Estimates, from a fitted model

# ML-estimated band gap [eV]; ML-estimated formation enthalpy [eV/atom]; ML-estimated modulus of rigidity [GPa]; ML-estimated melting point [K]; ML-estimated dielectric constant
Al2CeInSb4 | 0.51 -0.48 26.9 1136 21.3
Ta2.3V0.7N5 | 1.14 -1.03 125 2097 41.5
RbTaGe2O7 | 4.61 -2.36 40.6 1613 11.6
Sr0.5Ba1.5MnAg1.86Se2O2 | 1.27 -1.73 31.9 1458 18.6
AgGa0.61In0.39Te2 | 1.15 -0.31 16.3 1005 11.0
cubic CdS0.51O0.49 (F-43m) | 1.88 -1.00 18.0 1514 10.1
BaSr5Gd2Pb2O13 | 2.80 -2.77 51 1962 18.9
Sb1.97Ni0.03S3 | 1.65 -0.28 16.0 818 76
Cs2Cd3(Bi4O7)4 | 2.65 -1.27 23.4 1120 29.8
K3LaGd2GeBr8 | 1.68 -1.92 10.6 1039 10.3
Pb2CdCl6 | 4.33 -1.27 10.9 734 22.4
Ca3.7Ce0.3Bi3 | 0.41 -0.98 21.4 1556 23.2
orthorhombic EuZrS2.85Se0.15 (Pnma) | 1.19 -2.08 34.9 1720 31.9
Ga0.09Nd1.91S3 | 2.61 -2.32 36.5 1912 19.6
DyInO3 | 3.65 -2.92 64 2344 12.4
CsLaGeO4 | 5.44 -2.75 29.7 1673 12.9
NaYb(NSe3)2 | 1.32 -0.45 12.6 746 11.8
Ge2S | 1.03 -0.24 22.9 864 17.8
YZn2.55Be0.45As3 | 0.71 -0.64 41.6 1468 20.1
BaRe2BiClO9 | 3.07 -1.93 19.2 1120 13.1
monoclinic TbOBr (P21/c) | 5.27 -3.28 28.2 1620 12.3
orthorhombic CaAl5O7F3 (Cmc21) | 8.11 -3.62 77 1810 8.6
AlAs0.19Sb0.81 | 1.59 -0.32 32.8 1347 11.6
Ga0.92Al0.08Sb2Te4Br | 0.77 -0.32 14.1 773 59